These calculated values have been blurred a little, so none is exact

| Crystal | Space group | System | Theory | Result |
|---|---|---|---|---|
| h-BN | - | C(N)-Be(B) pair | approximate HSE | binding energy (positive if they attract) (Be_B(0) + C_N(0) → Be_B–C_N(0)) 0.38 eV |
| monoclinic ZrO₂ | P2₁/c | V(O)-Ga(Zr) pair | approximate HSE | binding energy (positive if they attract) (Ga_Zr(-1) + v_O(0) → Ga_Zr–v_O(-1)) 1.1 eV |
| diamond cubic Si | Fd-3m | C(Si)-C(Si) pair | approximate HSE | binding energy (positive if they attract) (between neutral defects) -0.64 eV |
| wurtzite AlN | P63mc | Be on Al's site next to Li on Al's site | approximate HSE | binding energy (positive if they attract) (Be_Al(-1) + Li_Al(-2) → Be_Al–Li_Al(-3)) -1.21 eV |